Learned estimates of DFT results (not calculations):

ML-r2SCAN+rVV10 run on Cs2Ag3Br5 [C2/m] finished: effective hole mass = 1.65 m_e
ML-r2SCAN+rVV10 run on Se15H9BrO2 [P-1] finished: effective hole mass = 3.6 m_e